ML-r2SCAN meta-GGA gives FrK3As2O7 (P-1) an electronic permittivity of 2.56.
ML-HSE06 hybrid DFT predicts that B2Ba4C3O10 (C2/m) has an electronic permittivity of 2.86.
ML-r2SCAN+U and HSE06 predicts that LuCoO3 (Pnma) has an electronic permittivity of 5.66.
ML-r2SCAN meta-GGA predicts that SRO (P21/m) has an electronic permittivity of 5.77.
ML-r2SCAN meta-GGA predicts that yttrium metaphosphate (P21/m) has an electronic permittivity of 2.52.
ML-r2SCAN meta-GGA predicts that I2Mg3Te2 (P-3m1) has an electronic permittivity by r2SCAN of 5.45.
ML-HSE06 hybrid DFT predicts that silver thiophosphate (P-43n) has an electronic permittivity of 5.99.
ML-r2SCAN meta-GGA predicts that Br5Cs6Na9O5 (Pm-3m) has an electronic permittivity of 2.94.
ML-HSE06 hybrid DFT predicts that IrNbS6Sr2 (I4/m) has an electronic permittivity of 10.8.
ML-HSE06 hybrid DFT predicts that barium hexafluoroiridate(IV) (R3) has an electronic permittivity of 2.54.
ML-r2SCAN+U and HSE06 predicts that MnO8Ta2Zr (I-42m) has an electronic permittivity of 4.72.
ML-r2SCAN meta-GGA gives CaLa2O4 (Amm2) an electronic permittivity by r2SCAN of 4.17.